Machine-learning estimates, not calculations

monoclinic ZrO2, Ti on Zr's site next to interstitial Mn by surrogate HSE06 (remark: shallow levels aren't counted) -> energy of the +3/+2 transition above the valence band top 2.05 eV
polar orthorhombic HfO2, complex of an interstitial Cr atom and Fe occupying one Hf site at nearest-neighbour separation by ML-estimated HSE06 (remark: shallow levels aren't counted) -> thermodynamic charge transition level (-2/-3) from the valence band 5.45 eV